glassy Ga₁₂Se₁₆Te₇₂; ML-r2SCAN+rVV10 (remark: a learned potential made the glass); elastic modulus: 20.5 GPa
amorphous Fe42Nb29Ge29 oxide; ML-r2SCAN+rVV10 (remark: a learned potential made the glass); elastic modulus: 70 GPa